Estimated by a model fitted to DFT

estimated HSE06 hybrid DFT predicts that Ta hopping between interstitial positions in zinc-blende SeZn (q = +1) has a migration barrier of 1.03 eV.

estimated HSE06 hybrid DFT predicts that the Nb_Ga–Ge_Ga complex in wurtzite GaN (P6₃mc, no. 186) has a complex binding energy (> 0 is attractive) for p-type limit, E_F = E_v of -0.88 eV.

estimated HSE06 hybrid DFT gives the Na_Sn–Al_Sn complex in rutile O₂Sn (P4₂/mnm, no. 136) a complex binding energy (> 0 is attractive) for neutral defects of 1.38 eV.

ML-predicted HSE06 hybrid DFT predicts that the Crᵢ–Ta_Hf complex in HfO₄Zr (Pc, no. 7) (chemically ordered alloy) has a complex binding energy (> 0 is attractive) for Ta_Hf (q = 0) + Crᵢ (q = 0) -> (Ta_Hf–Crᵢ) (q = 0) of 0.65 eV.

estimated HSE06 hybrid DFT gives the Si_O–P_O complex in cubic O₃Y₂ (Ia3̄, no. 206) (remark: shallow levels aren't counted) a (3+/+) thermodynamic transition level above the valence band edge of 2.92 eV.

ML-r2SCAN meta-GGA gives Ru hopping between interstitial positions in tetragonal O₂Zr (q = +4) a migration barrier of 2.74 eV.

ML-predicted HSE06 hybrid DFT gives the Kᵢ–Se_Si complex in 3C-CSi (remark: shallow levels aren't counted) a (+/0) thermodynamic transition level above the valence band edge of 2.02 eV.

ML-HSE06 hybrid DFT gives Lu on Ga's site next to interstitial Fe in zinc-blende GaSb (F-43m) (remark: shallow levels aren't counted) a (+/0) thermodynamic transition level below the conduction band edge of 0.49 eV.